Estimates, from a fitted model

Columns: ML-estimated Debye temperature [kelvin]; ML-estimated formation enthalpy [eV atom⁻¹]; ML-estimated bulk modulus [GPa]; ML-estimated coefficient of thermal expansion [10⁻⁶/K]
Ba2Si0.1Ge0.9 | 156, -0.54, 24.6, 18.5
La0.5Gd0.5Bi1.91Ni0.72 | 186, -0.66, 70, 14.3
ScNiPO | 449, -2.0, 149, 11.0
V2P5Ru3 | 469, -0.66, 192, 9.1
SRhSn5 | 239, -0.36, 74, 14.8
MnAlAg2 | 252, -0.09, 93, 18.1
Sr4Sc2Se5Te2 | 231, -2.0, 45.9, 13.7
Ce5AlS2 | 210, -1.2, 54, 13.6
Al13Fe4 | 555, -0.26, 110, 13.1
Ir3Bi | 232, 0.11, 200, 7.5
Ta4Pd3Tb16 | 160, -0.24, 57, 11.0
Sc2Si4Mo3 | 541, -0.72, 174, 8.7
ZnNdSeO | 267, -2.3, 79, 13.0